Fm-3m potassium hexachloroplatinate (100)/P4₂/mnm iron trigallide (001) by ML-r2SCAN+rVV10 with HSE06 band edges -> VBM of K₂PtCl₆ relative to FeGa₃ -1.98 eV
AcH₃F₆ (R3m, rhombohedral) by ML-r²SCAN -> ion-clamped dielectric constant (r²SCAN) 2.03